Approximate values from a learned model for real and hypothetical materials (not simulated directly).

crystal, space group, system, theory, remark, result
O7H6P4Zn, C2/c, -, ML-r2SCAN and r2SCAN+rVV10, -, clamped-ion dielectric permittivity ε(∞) 2.67
Sc3Zn2Pd3, Cmcm, -, ML-r2SCAN meta-GGA, -, ωp 3.17 eV
Li2RuCl4, Cmmm, -, ML-r2SCAN+U, -, average electron effective mass 2.08 m0
Ni2CoI2O8, Cmce, -, ML-HSE06 hybrid DFT, -, predicted bandgap energy 3.51 eV
non-crystalline Al17Fe71Ta12, -, -, ML-r2SCAN meta-GGA, a learned potential made the glass, energy of formation ΔEf 0.04 eV atom⁻¹
Al0.1875Ga0.8125N/In0.25Al0.375Ga0.375N interface grown on GaN(0001), -, -, ML-HSE06 with spin–orbit coupling, this method failed a lab check, conduction band step from Al0.1875Ga0.8125N to In0.25Al0.375Ga0.375N -0.48 eV
As13Ge10S77 glass, -, -, an ML model of a learned potential, -, mass density 2.41 g/cc
Ba5PtAg2O, Cmc2_1, -, ML-r2SCAN meta-GGA, -, elastic shear modulus 9.4 GPa
Ti, P6_3/mmc, single copper impurity atom, ML-r2SCAN meta-GGA, -, dissolution energy from the elemental solute 0.38 eV
Fm-3m Pt(111) on P21 HfZrO4(001) [ferroelectric hafnia (100)], -, -, ML-r2SCAN+rVV10, this method failed a lab check, separation work 1.52 J/m²
amorphous Te49Zr42Al9 oxide, -, -, ML-r2SCAN+rVV10, a learned potential made the glass, elastic modulus (E) 68 GPa
fcc Ga, -, single platinum impurity atom, ML-r2SCAN meta-GGA, -, dissolution energy from the elemental solute -1.13 eV
purple plague/gallium nitride (000-1) contact, -, -, ML-r2SCAN with HSE06 band edges, this method failed a lab check, ΦBn 1.05 eV
amorphous Si86Mg14 oxide, -, -, ML-r2SCAN meta-GGA, a learned potential made the glass, predicted E_gap (incl. tail states) 4.68 eV
Ga0.83Pb0.17O1.415 glass, -, -, ML-r2SCAN+rVV10, a learned potential made the glass, elastic modulus (E) 78 GPa
Si0.41Al0.35Ca0.24OxNy glass (N/(N+O) = 0.72), -, -, ML-r2SCAN with HSE06's shift, a learned potential made the glass; this method failed a lab check, predicted Tauc band gap 4.42 eV
Dy2BeH2Se2O11, P2_1/c, -, ML-r2SCAN meta-GGA, without LO-TO splitting, highest optical phonon frequency at Γ 3660 cm-1
amorphous Zr52Si48 oxide, -, -, ML-r2SCAN meta-GGA, a learned potential made the glass, total dielectric constant (electronic + ionic) 11.2
PrSc3Ti6V2Si4, P6_3/mmc, -, ML-r2SCAN meta-GGA, -, bulk resistivity at room temperature 124 uOhm cm
CuAgZn6, Pmm2, -, ML-r2SCAN meta-GGA, -, elastic shear modulus 45.4 GPa
In0.625Al0.0625Ga0.3125As/In0.6875Ga0.3125As0.375P0.625 on In0.1875Ga0.8125P(001), -, -, ML-HSE06 with spin–orbit coupling, this method failed a lab check, conduction band step from In0.625Al0.0625Ga0.3125As to In0.6875Ga0.3125As0.375P0.625 0.21 eV
In5Ga7O18, P2221, -, ML-HSE06 hybrid DFT, -, formation enthalpy -1.79 eV atom⁻¹
RbYS2, R-3m, Cr-for-Y substitution, ML-DD-RSH-CAM, further charges may be stable, charge-state transition level (0/-1) referenced to the VBM 2.62 eV
In0.1875Al0.4375Ga0.375As0.375Sb0.625/Al0.75Ga0.25Sb interface grown on InP(110), -, -, ML-HSE06 with spin–orbit coupling, this method failed a lab check, valence band step from Al0.75Ga0.25Sb to In0.1875Al0.4375Ga0.375As0.375Sb0.625 -0.16 eV